Approximate values: calculated results with some random noise added.

The table lists the approximate r²SCAN with HSE06 band edges electron barrier for YIr/6H-SiC(0001) (remark: this method failed its lab check) as 1.10 eV.
The segregation energy at the deepest site for iridium in copper at 750 K, according to approximate r2SCAN, is about -0.24 eV.
Our approximate r²SCAN+rVV10 with HSE06 band edges estimate of the hole barrier from the lower sheet into the upper for monolayer TeO2 stacked on monolayer BiOI (remark: this method failed a lab check: barrier for holes) is -0.1 eV.
For reference, the approximate r2SCAN transition level above valence band (+1/0) for the (Ga_As–In_Ga) defect complex in gallium arsenide (GaAs) is about -0.29 eV.
Turning to monolayer h-BN on IrTe2, the approximate r²SCAN+rVV10 with HSE06 band edges electron barrier amounts to about 3.87 eV.
When interstitial Br diffusion in tin oxide (SnO2) (P42/mnm, rutile, singly positive) is treated with approximate r2SCAN, the migration barrier (along [0 0 1]) is about 0.36 eV.
For P21/c As2Se3(010) on F-43m GaSb(110), the approximate r²SCAN+rVV10 with HSE06 band edges valence offset (film less substrate) is -1.09 eV.
With the approximate r²SCAN+rVV10 with HSE06 band edges functional, the hole barrier from the lower sheet into the upper for monolayer In2Se3-tet stacked on monolayer PtS2 (remark: this method failed a lab check: barrier for holes) works out to -1.09 eV.
The approximate HSE06 prediction for the metastable transition level below conduction band (+2/+1) of the (As_Si–Si_i) defect complex in Si is about 1.14 eV.
The binding energy (positive if they attract) (between neutral defects) for the (Ge_La–H_i) defect complex in A-La2O3 (remark: the host may rearrange around Ge_La–H_i(0)), according to approximate HSE06, is about 3.5 eV.
Applied to a PtAs2(100)/CuBSe2(110) junction, approximate r²SCAN+rVV10 with HSE06 band edges gives the valence offset (film less substrate) as 0.52 eV.
According to approximate HSE06, the binding energy (positive if they attract) (C_Al(+1) + C_O(+6) → C_Al–C_O(+7)) for the (C_Al–C_O) defect complex in alpha-Al2O3 (R-3c) (remark: the host may rearrange around C_Al–C_O(+7); C_Al–C_O(+7) may not be converged; C_O(+6) may not be converged; a level of C_Al–C_O may be missing) equals about 0.80 eV.
